A fitted model's guesses (not first-principles results).

Ta at the Mo position (Ta_Mo) in Y2Mo4O15 [P2_1/c, no. 14] was studied in ML-DD-RSH-CAM (remark: further charges may be stable), where its transition level above valence band (0/-1) equals 3.15 eV.